Machine-learning estimates, not calculations

| Crystal | Functional | Remark | W_sep [J/m2] |
|---|---|---|---|
| orthorhombic Pd3Te2(010) with a cubic AuZn(110) overlayer | ML-estimated r2SCAN+rVV10 | - | 1.91 |
| cubic CsCl(110) with a rhombohedral Ni3Se2(10-11) overlayer | ML-estimated r2SCAN+rVV10 | this method failed a lab check: work of separation | 0.37 |
| orthorhombic Y3Ge5(001) with a cubic ScPt(110) overlayer | ML-estimated r2SCAN+rVV10 | - | 2.17 |
| tetragonal CdZnTe2(001) [zincblende (100)] with an orthorhombic Cr3C2(001) overlayer | ML-estimated r2SCAN+rVV10 | this method failed a lab check: work of separation | 1.73 |
| I41/a SrMoO4(112) on Pnma SrH2(100) | ML-estimated r2SCAN+rVV10 | - | 0.99 |
| F-43m CdSe(100) on I4/m Ba2CaWO6(001) | ML-estimated r2SCAN+rVV10 | - | 1.09 |
| monoclinic MgV2O6(001) with a cubic LiZnN(110) overlayer | ML-estimated r2SCAN+rVV10 | - | 1.51 |
| tetragonal CaHCl(001) with a trigonal SrSb2O6(10-12) overlayer | ML-estimated r2SCAN+rVV10 | - | 0.6 |
| tetragonal FePt(001) with an orthorhombic Ni2Si(100) overlayer | ML-estimated r2SCAN+rVV10 | - | 4.5 |
| Pnma Sb2S3(101) on R-3m NaYS2(10-14) | ML-estimated r2SCAN+rVV10 | - | 0.51 |
| Pm-3m TmIn3(111) on P63/mmc InSe(0001) | ML-estimated r2SCAN+rVV10 | this method failed a lab check: work of separation | 0.45 |
| cubic OsSi(100) with a cubic TiN(100) overlayer | ML-estimated r2SCAN+rVV10 | this method failed a lab check: work of separation | 2.75 |
| orthorhombic ScGe(111) with a tetragonal ZrAl3(101) overlayer | ML-estimated r2SCAN+rVV10 | - | 2.08 |
| hexagonal Ta2GaC(0001) with a cubic LaSn3(110) overlayer | ML-estimated r2SCAN+rVV10 | - | 2.82 |
| F-43m ZnTe(111)B on P63/mmc SrIn2P2(0001) | ML-estimated r2SCAN+rVV10 | - | 1.01 |
| trigonal CaMg2Sb2(0001) with an orthorhombic Nb3B4(001) overlayer | ML-estimated r2SCAN+rVV10 | this method failed a lab check: work of separation | 1.88 |